The numbers that follow are not calculations or measurements: all are machine-learned estimates of what the specified method would give. Some random noise has been added.

Note on a single N interstitial at the Nb3Ga2/SiGe(110) interface (remark: an idealized interface): segregation energy (minimum dopant energy over interface sites minus its energy within the semiconductor) with ML-estimated r2SCAN is -2.7 eV.
ML-estimated r2SCAN interfacial dopant segregation energy for a substitutional Te atom at the SiGe(110) face beneath a layer of ScSi (remark: an idealized interface): -3.0 eV.
[ML-estimated r2SCAN] The dopant segregation energy for S substituting for Ge placed at the YPb3 (relaxed from COD 1522335)-on-Ge(100) interface (remark: an idealized interface) is -2.9 eV.
Estimated segregation energy (final minus initial energy as the dopant leaves the semiconductor interior for the best interface site) for an extra Hf atom between lattice sites at the plane of contact between ZrMo2 and Si(111) (remark: an idealized interface) (ML-estimated r2SCAN): -2.6 eV.
ML-estimated r2SCAN puts the interface segregation energy for Te substituting for Si at the junction of TiGe2 (C54) and Si(111) (remark: an idealized interface) at about -0.93 eV.
ML-estimated r2SCAN | the Ag (fcc)/Si(110) heterointerface hosting a single C interstitial (remark: an idealized interface) | segregation energy (final minus initial energy as the dopant leaves the semiconductor interior for the best interface site) | about -1.33 eV
ML-estimated r2SCAN | the Al interstitial at the interface that Si(100) forms with WB (remark: an idealized interface) | segregation energy (dopant energy at the best interface site minus that inside the semiconductor) | -2.57 eV
In this work, the segregation energy (final minus initial energy as the dopant leaves the semiconductor interior for the best interface site) for substitutional Ga on the Si site at the buried interface of YZn3-covered Si(110) (remark: an idealized interface) at the ML-estimated r2SCAN level is about -1.0 eV.
For a system consisting of Al at a site normally held by Si placed at the Ti2Ga3-on-Si(111) interface (remark: an idealized interface), the ML-estimated r2SCAN segregation energy is -1.0 eV.
The ML-estimated r2SCAN data give the segregation energy (energy change on moving the dopant from inside the semiconductor to its most stable interface site) for the S_Si substitutional defect at the junction of a-Ta0.7Ga0.3O2.2 and Si(100) (remark: an idealized interface; a learned potential made the glass) as -1.05 eV.
